Surrogate-model predictions

When I4/m Ti5Te4(100) on P63/mmc Ti3Al(0001) is calculated with ML-predicted r2SCAN+rVV10, the interfacial work of separation is 1.54 J/m^2. When cubic YZn (111) on cubic Fe (110) is calculated with ML-predicted r2SCAN+rVV10, the interfacial work of separation is 3.27 J/m^2. When hexagonal AuSn (0001) on hexagonal Ti$_{3}$Al (0001) is calculated with ML-predicted r2SCAN+rVV10, the interfacial work of separation is 3.14 J/m^2. When cubic LuPd (110) on tetragonal Zr$_{9}$S$_{2}$ (001) is calculated with ML-predicted r2SCAN+rVV10, the interfacial work of separation is 2.84 J/m^2. When tetragonal BaMoO$_{4}$ (101) on TiO$_{2}$ (101) (P4$_{2}$/mnm) is calculated with ML-predicted r2SCAN+rVV10, the interfacial work of separation is 0.71 J/m^2. When orthorhombic Cu$_{3}$Al (001) on TaN (10$\bar{1}$0) (P$\bar{6}$m2) is calculated with ML-predicted r2SCAN+rVV10, the interfacial work of separation is 1.64 J/m^2. We ran ML-predicted r2SCAN+rVV10 on hexagonal Ti$_{2}$GaN (0001) on orthorhombic RuB$_{2}$ (100) and found that its interfacial work of separation is 4.92 J/m^2. We ran ML-predicted r2SCAN+rVV10 on cubic Rb$_{2}$TeCl$_{6}$ (110) on cubic ZnSe (110) and found that its interfacial work of separation is 0.22 J/m^2. When cubic VTc (110) on orthorhombic Ca$_{2}$Al$_{2}$O$_{5}$ (010) is calculated with ML-predicted r2SCAN+rVV10 (remark: this method failed a lab check: work of separation), the interfacial work of separation is 2.03 J/m^2. When tetragonal RbN$_{3}$ (001) on cubic CsAu (110) is calculated with ML-predicted r2SCAN+rVV10, the interfacial work of separation is 0.38 J/m^2. When P63/mmc Tl(0001) on Pa-3 RuTe2(111) is calculated with ML-predicted r2SCAN+rVV10 (remark: this method failed a lab check: work of separation), the interfacial work of separation is 1.08 J/m^2. When Pnnm CuSe2(010) on Pnma MoO3(100) is calculated with ML-predicted r2SCAN+rVV10 (remark: this method failed a lab check: work of separation), the interfacial work of separation is 0.23 J/m^2.